# Machine-learning estimates (not calculations)

When Na$_{2}$UTiO$_{6}$ (Imm2) is calculated with ML-DFT-r2SCAN, the effective mass (holes) is 2.18 mₑ.

We ran ML-DFT-r2SCAN on BeAlBO₄ (Cmcm) and found that its effective mass (holes) is 1.52 mₑ.

When NaKSeO$_{3}$ (P$\bar{3}$m1) is calculated with ML-DFT-r2SCAN, the effective mass (holes) is 4.6 mₑ.

When Li$_{4}$Tl$_{3}$InO$_{8}$ (R$\bar{3}$m) is calculated with ML-DFT-r2SCAN, the effective mass (holes) is 1.84 mₑ.